Machine-learning estimates, not calculations

{"compound": "MoP2 (111) [Cmc21]/Ca (100) [Fm-3m]", "method": "ML-r²SCAN+rVV10", "work of separation [J/m²]": 2.1}
{"compound": "MoC (10-10) [P-6m2]/TiIr3 (110) [Pm-3m]", "method": "ML-r²SCAN+rVV10", "work of separation [J/m²]": 5.3}
{"compound": "P213 OsSi(110) on R-3c AlF3(10-14)", "method": "ML-r²SCAN+rVV10", "work of separation [J/m²]": 0.6}
{"compound": "WC-terminated ζ-Fe2N-structured W2C (110)/Rh (001) interface", "method": "ML-r²SCAN+rVV10", "remark": "this method has passed no lab check, and failed one on pairs that react", "work of separation [J/m²]": 5.2}
{"compound": "TmIn3 (100) [Pm-3m]/AlSb (110) [F-43m]", "method": "ML-r²SCAN+rVV10", "remark": "this method failed a lab check: work of separation", "work of separation [J/m²]": 1.3}
{"compound": "BaSiN2 (010) [Cmce]/K2SO4 (001) [Pnma]", "method": "ML-r²SCAN+rVV10", "work of separation [J/m²]": 0.8}
{"compound": "6H SiC (0001)B/HfO2 (111) [Fm-3m]", "method": "ML-r²SCAN+rVV10", "work of separation [J/m²]": 1.5}
{"compound": "LaTaO4 (011) [P21/c]/ZnO (11-20) [P63mc]", "method": "ML-r²SCAN+rVV10", "work of separation [J/m²]": 0.9}